Estimated by a model fitted to DFT

## ZnSiAs$_2$ (101)/BiCuS$_2$ (001) interface
ML-estimated r2SCAN+rVV10 results
work of separation: 0.37 J m-2

## Pt$_2$Ge$_3$ (100)/PbSe (110) interface
ML-estimated r2SCAN+rVV10 results
remark: this method failed a lab check: work of separation
work of separation: 1.24 J m-2

## P-3m1 Nd2O2S(0001) on R-3m Tl2O(0001)
ML-estimated r2SCAN+rVV10 results
work of separation: 0.47 J m-2

## Cr$_3$C (011)/Pb (111) interface
ML-estimated r2SCAN+rVV10 results
work of separation: 2.65 J m-2

## WC (10$\bar{1}$1)/RbTmO$_2$ (10$\bar{1}$4) interface
ML-estimated r2SCAN+rVV10 results
remark: this method failed a lab check: work of separation
work of separation: 1.86 J m-2

## NiB (111)/TiSi (210) interface
ML-estimated r2SCAN+rVV10 results
work of separation: 2.89 J m-2

## cubic C (111)/WS$_2$ (0001) interface
ML-estimated r2SCAN+rVV10 results
work of separation: 0.6 J m-2

## Fm-3m NiSi2(111) on Fm-3m PbTe(110)
ML-estimated r2SCAN+rVV10 results
remark: this method failed a lab check: work of separation
work of separation: 0.86 J m-2

## AgMg(110) on La2SiO5(−101) (X1 oxyorthosilicate structure)
ML-estimated r2SCAN+rVV10 results
remark: this method failed a lab check: a work of adhesion's change between two substrates
work of separation: 0.91 J m-2

## ZrSiS (001)/Ti (0001) interface
ML-estimated r2SCAN+rVV10 results
work of separation: 2.98 J m-2

## VP (10$\bar{1}$0)/rhombohedral Ga$_2$O$_3$ (10$\bar{1}$1) interface
ML-estimated r2SCAN+rVV10 results
remark: this method failed a lab check: work of separation
work of separation: 1.51 J m-2

## Ni (111) on top of ZnF$_2$ (110)
ML-estimated r2SCAN+rVV10 results
remark: this method failed a lab check: a work of adhesion's change between two substrates
work of separation: 0.83 J m-2

## Ba(110) on TiO2(001) (brookite structure)
ML-estimated r2SCAN+rVV10 results
remark: this method failed a lab check: a work of adhesion's change between two substrates
work of separation: 1.71 J m-2

## P63/mcm Hf5Ge3(10-10) on Pa-3 PtP2(110)
ML-estimated r2SCAN+rVV10 results
remark: this method failed a lab check: work of separation
work of separation: 3.71 J m-2

## Pd$_2$Si (11$\bar{2}$1)/Nb$_2$GaC (0001) interface
ML-estimated r2SCAN+rVV10 results
work of separation: 4.21 J m-2

## HoHg (111)/TiRu (111) interface
ML-estimated r2SCAN+rVV10 results
work of separation: 3.61 J m-2

## RhTe (10$\bar{1}$0)/YPtSb (110) interface
ML-estimated r2SCAN+rVV10 results
remark: this method failed a lab check: work of separation
work of separation: 1.18 J m-2

## HoTl (111)/rock-salt NbN (100) interface
ML-estimated r2SCAN+rVV10 results
work of separation: 1.85 J m-2

## Pd$_3$Sn (110)/Rh (111) interface
ML-estimated r2SCAN+rVV10 results
work of separation: 3.37 J m-2

## ZrGe (001)/Co$_2$AlSi$_2$ (0001) interface
ML-estimated r2SCAN+rVV10 results
work of separation: 3.08 J m-2

## P42/mnm MoO2(001) on Fm-3m LuN(100)
ML-estimated r2SCAN+rVV10 results
remark: this method failed a lab check: work of separation
work of separation: 2.07 J m-2

## TaAs$_2$ (20$\bar{1}$)/LaCu$_2$ (10$\bar{1}$1) interface
ML-estimated r2SCAN+rVV10 results
work of separation: 2.51 J m-2

## NdSe (100)/Ti$_3$InN (100) interface
ML-estimated r2SCAN+rVV10 results
work of separation: 2.11 J m-2

## Hf$_3$Te$_2$ (001)/MoB (001) interface
ML-estimated r2SCAN+rVV10 results
work of separation: 0.7 J m-2